These calculated values have been blurred a little, so none is exact.

Going by approximate LDA (VASP, on a learned potential's structure, mesh ang: 32), the segregation energy per point defect for the Σ13(134) GB of Mo (one V_Mo each at the loosely and tightly packed sites) should be about -3.08 eV.
Method: approximate r2SCAN (Ansatz, on a learned potential's structure, grain ang: 13.5, mesh ang: 32, relaxed ang: 9); property: segregation energy per point defect; structure: the S-doped Cu Σ27(115) grain boundary (open substitutional site, 2× cell); value: about -0.96 eV.
Turning to a Σ3(111) grain boundary in Cu with O at interstitial site 3 and vacancies at both the loose and the tight site, in a 3-fold supercell, the approximate r2SCAN (Ansatz, relaxing) segregation energy per point defect amounts to -0.4 eV.
For the Ru grain boundary on (101̄5) with interstitial hole 2 occupied by S, the segregation energy per point defect expected from approximate r2SCAN (Ansatz, on a learned potential's structure, grain ang: 19, mesh ang: 50, relaxed ang: 10) is about -1.7 eV.
For reference, the approximate LDA (Quantum ESPRESSO, on a learned potential's structure, mesh ang: 48) segregation energy per point defect for a Σ5(210) grain boundary in Cu with S in hole 1 is -1.19 eV.
The segregation energy per point defect that approximate LDA (VASP, on a learned potential's structure) assigns to a Σ5(310) grain boundary in copper with interstices 1 and 2 occupied by oxygen and interstice 3 by carbon is -1.6 eV.
The segregation energy per point defect that approximate r2SCAN (Ansatz, relaxing) assigns to the C/S co-doped Ru (202̄3) grain boundary (C at interstitial position 2, S at both interstitial position 3 and the small-volume substitutional site) is about -1.07 eV.
With exchange and correlation described by approximate r2SCAN meta-GGA, the segregation energy per point defect for Mo Σ9(114) GB + C_i (site 1) + O_Mo (loose site) is about -1.1 eV.
As for the Ru grain boundary on (101̄1) with interstitial hole 2 occupied by Si, the segregation energy per point defect with approximate LDA (VASP, on a learned potential's structure, mesh ang: 32) comes out at about 1.6 eV.
Going by approximate r2SCAN (Ansatz, on a learned potential's structure, mesh ang: 32), the segregation energy per point defect for a (112̄3) ruthenium grain boundary (form 2) with both the spacious and the compressed lattice site vacant should be -1.66 eV.
This section concerns a Σ3(111) grain boundary in Mo with O in hole 3, in a 2-fold cell, whose segregation energy per point defect in approximate r2SCAN meta-GGA is about -1.88 eV.
The entry for a (10-12) grain boundary in Ru with C in hole 3 records the approximate r2SCAN (Ansatz, on a learned potential's structure, mesh ang: 32) segregation energy per point defect as about -0.19 eV.
Note that the approximate r2SCAN meta-GGA segregation energy per point defect for a 3-fold supercell of the molybdenum Σ3(112) grain boundary containing interstitial carbon at position 2 is about -1.5 eV.
Based on approximate r2SCAN (Ansatz, relaxing), the segregation energy per point defect for a (101̄2) grain boundary in Ru with interstitial C at site 2 and substitutional C at the tight site is estimated at about -0.59 eV.
Q: What is the approximate r2SCAN (VASP, on a learned potential's structure, cutoff ev: 450, mesh ang: 45, semicore: True) segregation energy per point defect for a (10-14) grain boundary in Ru, second form, with its tight atom taken out? A: -2.59 eV.
With exchange and correlation described by approximate LDA (Quantum ESPRESSO, on a learned potential's structure, mesh ang: 32), the segregation energy per point defect for Ir Σ3(111) with substitutional P at one expanded GB site in a cell of 3 times the boundary area is -0.32 eV.
What does approximate r2SCAN meta-GGA give for the segregation energy per point defect of a Σ7(123) grain boundary in Cu with O at interstitial site 2? about -0.53 eV.
